# Values estimated by a neural network for known or invented materials

We ran ML-HSE06 hybrid DFT on the BaSrGaSbO$_6$ (100) surface in F$\bar{4}$3m, cubic (from the bulk band edges) and found that its ionization potential (IP) is 5.63 eV.
When the (100) surface of C5H6N4O3 in P21/c (from the bulk band edges) is calculated with ML-r2SCAN+rVV10, the ionization potential (IP) is 6.12 eV.
We ran ML-HSE06 hybrid DFT on a (010) slab of Rb$_2$VO(P$_2$O$_7$) in P2$_1$/c, monoclinic (from the bulk band edges) and found that its ionization potential (IP) is 6.53 eV.
We ran ML-r2SCAN meta-GGA on the Ga$_2$Si$_2$O$_7$ (001) surface in C2/c, monoclinic (from the bulk band edges) and found that its ionization potential (IP) is 8.24 eV.
When the Sr$_4$GeSiS$_8$ (110) surface in Pmc2$_1$, orthorhombic (from the bulk band edges) is calculated with ML-HSE06 hybrid DFT, the ionization potential (IP) is 6.60 eV.
We ran ML-r2SCAN+U on the Bi$_2$NiGeO$_6$ (100) surface in P2$_1$/c, monoclinic (from the bulk band edges) and found that its ionization potential (IP) is 5.84 eV.
We ran ML-HSE06 hybrid DFT on the (01-12) surface of K4MgHg3Pd2S4O4 in R3 (from the bulk band edges) and found that its ionization potential (IP) is 4.87 eV.
We ran ML-HSE06 hybrid DFT on the Ga$_4$TiO$_8$ (10$\bar{1}$) surface in C2/m, monoclinic (from the bulk band edges) and found that its ionization potential (IP) is 8.78 eV.
When the Ge(ClO$_3$)$_2$ (100) surface in P2$_1$, monoclinic (from the bulk band edges) is calculated with ML-HSE06 hybrid DFT, the ionization potential (IP) is 9.84 eV.
We ran ML-r2SCAN+rVV10 on the BeGe$_2$P$_2$ (110) surface in P$\bar{4}$m2, tetragonal (from the bulk band edges) and found that its ionization potential (IP) is 5.12 eV.
We ran ML-HSE06 hybrid DFT on the Ca$_2$CuWO$_6$ (112) surface in I4/m, tetragonal (from the bulk band edges) and found that its ionization potential (IP) is 7.39 eV.
When the Tl$_2$InAlP$_4$ (110) surface in I4/m, tetragonal (from the bulk band edges) is calculated with ML-HSE06 hybrid DFT, the ionization potential (IP) is 5.12 eV.
When the CaSrCuO$_3$ (100) surface in C2/m, monoclinic (from the bulk band edges) is calculated with ML-HSE06 hybrid DFT, the ionization potential (IP) is 3.93 eV.
When the MgZnBe$_6$O$_8$ (100) surface in I$\bar{4}$m2, tetragonal (from the bulk band edges) is calculated with ML-r2SCAN meta-GGA, the ionization potential (IP) is 6.33 eV.
When the CdZrO$_3$ (010) surface in Amm2, orthorhombic (from the bulk band edges) is calculated with ML-r2SCAN meta-GGA, the ionization potential (IP) is 6.40 eV.
We ran ML-r2SCAN meta-GGA on the (01-12) surface of BiHfNbO6 in P3m1 (from the bulk band edges) and found that its ionization potential (IP) is 6.47 eV.